ML-r²SCAN+U gives MgBeTi2V2O8 [P21] (remark: without LO-TO splitting) a highest zone-center phonon of 770 cm-1.